Machine-learning estimates for possibly hypothetical materials

According to ML-r2SCAN+U, BaBe2CuF8 (space group C2/m) has a distance to the next valence band of its spin of 0.572 eV. At the ML-r2SCAN+U level, Mn2(CO3)3 (manganese(III) carbonate) (space group P-1) shows a distance to the next valence band of its spin of 0.098 eV. At the ML-r2SCAN+rVV10 level, Cl6KReTl (space group P-31c) shows a distance to the next valence band of its spin of 0.002 eV. At the ML-r2SCAN+U level, Mn3O4Si (space group C2/m) shows a distance to the next valence band of its spin of 0.190 eV. According to ML-r2SCAN, Li3Eu(CO3)3 (space group Ama2) has a distance to the next valence band of its spin of 0.003 eV. At the ML-r2SCAN+U level, Fe3H6Mo2NaO14 (space group C2) shows a distance to the next valence band of its spin of 0.052 eV. According to ML-r2SCAN+U, CrHf3O9Sn (space group Cc) has a distance to the next valence band of its spin of 0.730 eV. At the ML-r2SCAN+U level, BaCe7Ni3O20Pd (space group P-1) shows a distance to the next valence band of its spin of 0.056 eV.